Machine-learning estimates, not calculations

| Formula | Theory | Work of separation per unit area [J/m^2] |
|---|---|---|
| Fm-3m Ca(111) on P6222 NbSi2(10-10) | ML-r2SCAN+rVV10 | 2.4 |
| Pnma SrCaGe(001) on Fm-3m HfO2(111) | ML-r2SCAN+rVV10 | 0.8 |